Estimates for ideal, clean interfaces

According to ML-predicted r²SCAN+rVV10, P6_3/mmc Be (10-10) on I4/mcm Hf2Si (001) has a work of separation per unit area of 3.71 J m⁻². According to ML-predicted r²SCAN+rVV10, Fm-3m TaN (100) on Pm-3m ScRh3 (100) has a work of separation per unit area of 4.19 J m⁻². According to ML-predicted r²SCAN+rVV10, I-42d AgAlS2(101) on I4/m Ga2Te5(121) has a work of separation per unit area of 0.62 J m⁻². At the ML-predicted r²SCAN+rVV10 level, I4_1/amd Sn (110) on Cmcm TlI (111) (remark: this method failed a lab check: work of separation) shows a work of separation per unit area of 0.35 J m⁻². According to ML-predicted r²SCAN+rVV10, I-42d AgGaS2 (110) on Fm-3m Na2O (111) has a work of separation per unit area of 0.35 J m⁻². At the ML-predicted r²SCAN+rVV10 level, P6_3/mmc Re (0001) on P6_3/mmc YSF (0001) (remark: this method failed a lab check: work of separation) shows a work of separation per unit area of 0.68 J m⁻². At the ML-predicted r²SCAN+rVV10 level, I4/mmm TiAl3(112) on P63/mmc Zn(0001) shows a work of separation per unit area of 1.86 J m⁻². According to ML-predicted r²SCAN+rVV10, Pnma Pd3B (001) on P6_3mc ZnO (11-20) (remark: this method failed a lab check: work of separation) has a work of separation per unit area of 1.72 J m⁻². At the ML-predicted r²SCAN+rVV10 level, P6_3/mmc Tl (0001) on Fm-3m Pd (111) shows a work of separation per unit area of 2.65 J m⁻². According to ML-predicted r²SCAN+rVV10, Co(0001) on RuO2(100) (rutile structure) (remark: this method has passed no lab check, and failed one on pairs that react) has an interface separation energy of 3.08 J m⁻². At the ML-predicted r²SCAN+rVV10 level, R-3m RbTmO2 (0001) on F-43m BAs (111)B shows a work of separation per unit area of 0.52 J m⁻². At the ML-predicted r²SCAN+rVV10 level, I4_1/amd YSi2 (001) on P6_3/mcm Zr5Ge3 (10-10) shows a work of separation per unit area of 3.26 J m⁻². At the ML-predicted r²SCAN+rVV10 level, I4/mmm Hf3Te2 (001) on R-3m PtCoO2 (01-12) shows a work of separation per unit area of 0.65 J m⁻². According to ML-predicted r²SCAN+rVV10, Pnma Co2Si (101) on R-3m KPrS2 (0001) (remark: this method failed a lab check: work of separation) has a work of separation per unit area of 0.58 J m⁻². At the ML-predicted r²SCAN+rVV10 level, Pnma Cr3C2 (100) on P6_3/mmc MnAs (10-10) shows a work of separation per unit area of 2.8 J m⁻². According to ML-predicted r²SCAN+rVV10, Fm-3m Ag (110) on Fd-3m Fe3O4 (111) has a work of separation per unit area of 1.87 J m⁻².